Hf3Ir3SiGe2 [P-62m]
functional: ML-r²SCAN
bandgap calculated with spin–orbit coupling (SOC): 0.0 eV

Au2HfTe3 [C2/m]
functional: ML-r2SCAN+rVV10 shifted to the HSE06 gap
long-wavelength limit of the optical refractive index n∞: 3.8

UTc5 [P-62m]
functional: ML-r²SCAN
rms Fermi velocity ⟨v_F²⟩^(1/2): 2.7 ×10⁵ m/s

LaNb10Ni2 [R-3m, No. 166]
functional: ML-r²SCAN
bulk modulus B: 147 GPa

Sc6Te9Y2 [P-4, No. 81]
functional: ML-r2SCAN+rVV10
universal anisotropic index: 0.8

GeSTe [P21/c, No. 14]
functional: ML-r2SCAN+SOC
conduction band spin-splitting energy: 0 meV

AuGa4Pt3Y2 [P-4m2, No. 115]
functional: ML-r²SCAN
interband part of Im ε(ω) at a photon energy of 1.5 eV: 19

Bi5Cu2La [Immm, No. 71]
functional: ML-r²SCAN
R at λ = 633 nm: 66 %

LaSc3Mn8 [P-62m]
functional: ML-r²SCAN
width of the hyperbolic region: 0.00 eV

Co3Pt3Zr2 [Pmmm, No. 47]
functional: ML-r²SCAN
spin polarization P of the electric current: -33 %

CeCoCs2O6 [Fm-3m, No. 225]
functional: ML-r2SCAN shifted to the HSE06 gap+SOC
ideal solar conversion efficiency of a 0.5 micron thick PV cell without phonon-assisted absorption: 25 %

Nb3Ni3Mo2 [Immm]
functional: ML-r²SCAN
interband part of Im ε(ω) at a photon energy of 3 eV: 23

Sc4GeAsSe2 [P42/mmc]
functional: ML-r²SCAN
λ × ρ0: 24 ×10⁻¹⁶ Ω m²

GeHfO4 [P2/c, No. 13], at 300 K
functional: ML-r2SCAN+U
phonon thermal conductivity κph in grains of size 100 nm: 6 W/mK

Hf2O3Te [P21/c, No. 14]
functional: ML-r²SCAN
IIR of the strongest band: 1464 km/mol

CeNa2PrS4 [P21/m, No. 11]
functional: ML-r2SCAN+rVV10 shifted to the HSE06 gap
long-wavelength limit of the optical refractive index n∞: 2.1